Surrogate-model predictions

{"compound": "tetragonal Zr₂Si(001)/cubic BP(110) junction", "method": "ML-predicted r2SCAN+rVV10", "remark": "this method failed a lab check: work of separation", "interface separation energy [J m-2]": 3.36}
{"compound": "cubic NiAl(110)/tetragonal Ba₂SnO₄(001) junction", "method": "ML-predicted r2SCAN+rVV10", "remark": "this method failed a lab check: work of separation", "interface separation energy [J m-2]": 1.06}